* monolayer GaTe on In(101): ML-r2SCAN+rVV10 with HSE06 band edges (remark: this method failed a lab check) Ec − EF at the interface 0.41 eV
* Hf (0001)–1L-antimonene interface: ML-r2SCAN+rVV10 with HSE06 band edges (remark: this method failed a lab check) Ec − EF at the interface 0.81 eV
* Cd (10-10)–1L-HfSe2 interface: ML-r2SCAN+rVV10 with HSE06 band edges (remark: this method failed a lab check) Ec − EF at the interface 0.20 eV
* monolayer PbI2 on Re(0001): ML-r2SCAN+rVV10 with HSE06 band edges (remark: this method failed a lab check) Ec − EF at the interface -0.09 eV
* ZrTe2–1L-GaSe interface: ML-r2SCAN+rVV10 with HSE06 band edges (remark: this method failed a lab check) Ec − EF at the interface 1.62 eV
* monolayer WSSe (Se side down) on Au(111): ML-r2SCAN+rVV10 with HSE06 band edges (remark: this method failed a lab check) Ec − EF at the interface 1.15 eV
* In (101)–1L-PtTe2 interface: ML-r2SCAN+rVV10 with HSE06 band edges (remark: this method failed a lab check) Ec − EF at the interface 0.60 eV
* PtTe–1L-ZrSe2 interface: ML-r2SCAN+rVV10 with HSE06 band edges (remark: this method failed a lab check) Ec − EF at the interface 0.24 eV
* PdBi2–1L-SnO interface: ML-r2SCAN+rVV10 with HSE06 band edges (remark: this method failed a lab check) Ec − EF at the interface 1.54 eV
* In (001)–1L-α-In2Se3 (tetrahedral In down) interface: ML-r2SCAN+rVV10 with HSE06 band edges (remark: this method failed a lab check) Ec − EF at the interface 0.15 eV
* monolayer HfSe2 on ZrSiS: ML-r2SCAN+rVV10 with HSE06 band edges (remark: this method failed a lab check) Ec − EF at the interface 0.28 eV
* TiTe2–1L-arsenene interface: ML-r2SCAN+rVV10 with HSE06 band edges (remark: this method failed a lab check) Ec − EF at the interface 1.31 eV
* Bi (01-12)–1L-α-In2Se3 (octahedral In down) interface: ML-r2SCAN+rVV10 with HSE06 band edges (remark: this method failed a lab check) Ec − EF at the interface -0.43 eV
* ZrSiS–1L-BiOCl interface: ML-r2SCAN+rVV10 with HSE06 band edges (remark: this method failed a lab check) Ec − EF at the interface 0.16 eV
* monolayer HfS2 on Pt3Sn(111): ML-r2SCAN+rVV10 with HSE06 band edges (remark: this method failed a lab check) Ec − EF at the interface 0.44 eV
* Sc (10-10)–1L-Bi2Te3 interface: ML-r2SCAN+rVV10 with HSE06 band edges (remark: this method failed a lab check) Ec − EF at the interface -0.53 eV
* Bi (01-12)–1L-HfS2 interface: ML-r2SCAN+rVV10 with HSE06 band edges (remark: this method failed a lab check) Ec − EF at the interface 0.26 eV
* Mg (10-10)–1L-MoSSe (S side down) interface: ML-r2SCAN+rVV10 with HSE06 band edges (remark: this method failed a lab check) Ec − EF at the interface 0.27 eV
* Pd (100)–1L-ZrS3 interface: ML-r2SCAN+rVV10 with HSE06 band edges (remark: this method failed a lab check) Ec − EF at the interface 0.46 eV
* Mg (10-10)–1L-SnS interface: ML-r2SCAN+rVV10 with HSE06 band edges (remark: this method failed a lab check) Ec − EF at the interface 0.55 eV
* 1T-TaS2–1L-HfSe2 interface: ML-r2SCAN+rVV10 with HSE06 band edges (remark: this method failed a lab check) Ec − EF at the interface 0.46 eV
* Cd (0001)–1L-h-BN interface: ML-r2SCAN+rVV10 with HSE06 band edges (remark: this method failed a lab check) Ec − EF at the interface 2.42 eV
* monolayer BiOBr on Au(110): ML-r2SCAN+rVV10 with HSE06 band edges (remark: this method failed a lab check) Ec − EF at the interface -0.28 eV
* Cr (110)–1L-PtTe2 interface: ML-r2SCAN+rVV10 with HSE06 band edges (remark: this method failed a lab check) Ec − EF at the interface 1.03 eV
* monolayer WSi2N4 on Pd(111): ML-r2SCAN+rVV10 with HSE06 band edges (remark: this method failed a lab check) Ec − EF at the interface 1.34 eV
* monolayer SnSe2 on Ru(10-11): ML-r2SCAN+rVV10 with HSE06 band edges (remark: this method failed a lab check) Ec − EF at the interface 0.37 eV
* VS2–1L-InSe interface: ML-r2SCAN+rVV10 with HSE06 band edges (remark: this method failed a lab check) Ec − EF at the interface 1.40 eV
* As (01-12)–1L-BiOBr interface: ML-r2SCAN+rVV10 with HSE06 band edges (remark: this method failed a lab check) Ec − EF at the interface -0.21 eV
* Cu3Au (111)–1L-InSe interface: ML-r2SCAN+rVV10 with HSE06 band edges (remark: this method failed a lab check) Ec − EF at the interface 0.28 eV
* monolayer MoSi2N4 on ZrC(100): ML-r2SCAN+rVV10 with HSE06 band edges (remark: this method failed a lab check) Ec − EF at the interface 0.18 eV
* monolayer MoS2 on TiN(100): ML-r2SCAN+rVV10 with HSE06 band edges (remark: this method failed a lab check) Ec − EF at the interface 0.13 eV
* ZrSiSe–1L-WS2 interface: ML-r2SCAN+rVV10 with HSE06 band edges (remark: this method failed a lab check) Ec − EF at the interface 1.16 eV